Surrogate-model predictions

The 1NN complex of a single Lu atom replacing Hf with the O interstitial in polar orthorhombic HfO2 was studied in ML-HSE06, where its binding energy of the -1 complex equals 0.28 eV.
Interstitial Cl next to interstitial Ni in monoclinic ZrO2 (P21/c) was studied in surrogate HSE06 (remark: shallow levels aren't counted), where its transition level above valence band (0/-1) equals 3.6 eV.